## Li(110) bonded to Nb2C(01−11) (anti-CdI2 structure)
ML-r²SCAN+rVV10 results
remark: this method failed a lab check
θ_c: 0 deg

## Ce(001) bonded to KBr(001) (rock salt structure)
ML-r²SCAN+rVV10 results
remark: this method failed a lab check
θ_c: 136 deg